ML-r2SCAN+rVV10 with HSE06 band edges predicts that antisite K on the Ge sublattice in K2Cu2GeS4 [P2/c, monoclinic] (in the growth that favours it most) (remark: further charges may be stable) has a defect formation energy at mid-gap of 2.62 eV.